Rough figures, taken from calculations and perturbed at random

## monoclinic HfO2, Y-Sr pair (Y_Hf–Sr_Hf)
approximate DFT-HSE06 results
remark: the host may rearrange around Sr_Hf–Y_Hf(-1)
(-1/-3) level relative to the valence band maximum: 1.57 eV